| compound | space group | theory | transverse elastic wave velocity v_t [km s⁻¹] |
|---|---|---|---|
| Ra7Ca5LaTi | R-3 | ML-DFT (r2SCAN) | 1.30 |
| orthorhombic Te5Ag6Zn | Immm, #71 | ML-DFT (r2SCAN) | 1.31 |
| rhombohedral Y10Co5S6O4F15 | R3, #146 | ML-r2SCAN+U+rVV10 | 3.01 |
| TbCoGa2 | Cmcm | ML-DFT (r2SCAN) | 2.18 |